Machine-learning estimates, not calculations

ML-estimated HSE06 run on monoclinic HfO2 (P21/c), Fe on Hf's site next to Si on Hf's site (remark: shallow levels aren't counted) finished: -3/-4 ionization level above the VBM = 5.46 eV